Surrogate-model predictions

At the ML-estimated r²SCAN+rVV10 level, the TmMg(100) (Pm$\bar{3}$m)/Cr(111) (Im$\bar{3}$m) interface shows a separation work of 2.9 J/m².